ML-DD-RSH-CAM gives the Vac_Ag defect in Gd₃Tl₂Ag₅Ge₅O₂₀ (space group Cm) (remark: further charges may be stable) a (0/−1) defect level above the top of the valence band of 1.16 eV.
ML-r2SCAN on a learned potential's paths gives calcium vacancy (Vac_Ca) diffusion in CaAg₆Zn₆ (space group Immm) (path: the easiest) an E_mig of 1.88 eV.
ML-r2SCAN gives Ba₃CaRu₂O₉ (space group P6₃cm) (remark: without LO-TO splitting) a maximum zone-center phonon frequency (no LO-TO splitting) of 780 cm^-1.
ML-r2SCAN gives ZrO₂ with a LuTi overlayer (remark: a learned potential made the glass; this method failed a lab check) an effective gate work function φ_m,eff of 3.58 eV.
ML-r2SCAN+rVV10 gives bilayer PtO (remark: this method failed a lab check) a work of adhesion of 0.528 J/m2.
ML-r2SCAN with HSE06's shift gives amorphous Si-La-Al-O-N (cation ratio Si:La:Al = 88:6:6, N/(N+O) = 0.62) (remark: a learned potential made the glass; this method failed a lab check) a predicted Tauc gap energy E_T of 4.88 eV.
ML-r2SCAN+rVV10 with HSE06 band edges gives Cmc21 Rb2S3(010) on Fm-3m Mg2Sn(110), fit 4 a valence band offset (Rb₂S₃ relative to Mg₂Sn) of -2.17 eV.
ML-r2SCAN gives HfSiO₄ with an AlSi overlayer (remark: a learned potential made the glass; this method failed a lab check) an effective gate work function φ_m,eff of 3.89 eV.